At the ML-HSE06 level, O12Pb4Sn3Zr (R-3m) shows an estimated energy gap of 3.51 eV.